Im-3m Fe(100) on Pm-3m TlBr(110)
functional: ML-r2SCAN+rVV10
remark: this method failed a lab check
work of separation: 0.95 J/m²

SrSn(010) (Cmcm)/Cu15Si4(110) (I-43d) interface
functional: ML-r2SCAN+rVV10
remark: this method failed a lab check
work of separation: 1.62 J/m²

Ba2ZnN2(001) (I4/mmm)/AlSb(110) (F-43m) interface
functional: ML-r2SCAN+rVV10
remark: this method failed a lab check
work of separation: 0.54 J/m²

Pd(111) (Fm-3m)/YSeF(0001) (P63/mmc) interface
functional: ML-r2SCAN+rVV10
remark: this method failed a lab check
work of separation: 0.94 J/m²

Pm-3m VRh3(111) on Cmcm CrB(111)
functional: ML-r2SCAN+rVV10
remark: this method failed a lab check
work of separation: 5.23 J/m²

TaB2(0001) (P6/mmm)/MgBr2(0001) (P-3m1) interface
functional: ML-r2SCAN+rVV10
remark: this method failed a lab check
work of separation: 0.30 J/m²

ZrO2(11-1) (P21/c)/Sr3SiO(100) (Pnma) interface
functional: ML-r2SCAN+rVV10
remark: this method failed a lab check
work of separation: 0.78 J/m²

Ni2Ge(100) (Pnma)/W(110) (Im-3m) interface
functional: ML-r2SCAN+rVV10
remark: this method failed a lab check
work of separation: 4.51 J/m²

GeS(100) (Pnma)/KBiS2(10-14) (R-3m) interface
functional: ML-r2SCAN+rVV10
remark: this method failed a lab check
work of separation: 0.44 J/m²

ZnTiO3(10-14) (R-3)/Hf5Te4(110) (I4/m) interface
functional: ML-r2SCAN+rVV10
remark: this method failed a lab check
work of separation: 1.22 J/m²

BiNbO4(010) (Pnna)/NaI(100) (Fm-3m) interface
functional: ML-r2SCAN+rVV10
remark: this method failed a lab check
work of separation: 0.41 J/m²

In(001) (I4/mmm)/MgCN2(01-12) (R-3m) interface
functional: ML-r2SCAN+rVV10
remark: this method failed a lab check
work of separation: 0.36 J/m²

SrSn2As2(0001) (R-3m)/YScO3(001) (Pnma) interface
functional: ML-r2SCAN+rVV10
remark: this method failed a lab check
work of separation: 0.48 J/m²

LaRhO3(001) (Pnma)/K2S3(110) (Cmc21) interface
functional: ML-r2SCAN+rVV10
remark: this method failed a lab check
work of separation: 0.93 J/m²

La2Si2O7(011) (P21/c)/BiFeO3(11-20) (R3c) interface, coincidence cell 2
functional: ML-r2SCAN+rVV10
remark: this method failed a lab check
work of separation: 1.31 J/m²

WN(0001) (P-6m2)/RbLuS2(0001) (R-3m) interface, coincidence cell 3
functional: ML-r2SCAN+rVV10
remark: this method failed a lab check
work of separation: 0.50 J/m²